# Properties predicted by machine learning for known or invented materials

According to ML-r2SCAN, La6ScCo3Cu8Au3 (space group C2/m) has a room-temperature resistivity of 77 μΩ cm.

At the ML-r2SCAN level, Zr4FeRh3 (space group P4/mmm) shows a room-temperature resistivity of 27.9 μΩ cm.

At the ML-PBEsol + spin-orbit coupling level, Y<sub>3</sub>AlSb<sub>4</sub> (space group P6<sub>3</sub>/mmc) shows a room-temperature resistivity of 45.7 μΩ cm.

At the ML-PBEsol level, TmTiAl<sub>4</sub>Fe<sub>2</sub> (space group P-6m2) shows a room-temperature resistivity of 69 μΩ cm.

According to ML-PBEsol, NbCuGe<sub>2</sub> (space group P4/nmm) has a room-temperature resistivity of 31.0 μΩ cm.

According to ML-PBEsol, Ru<sub>3</sub>Zn (space group P6<sub>3</sub>/mmc) has a room-temperature resistivity of 32.8 μΩ cm.

According to ML-r2SCAN, V<sub>2</sub>MoIr (space group R-3) has a room-temperature resistivity of 38.4 μΩ cm.

According to ML-PBEsol, Fe<sub>5</sub>Pd (space group P-62m) has a room-temperature resistivity of 7.5 μΩ cm.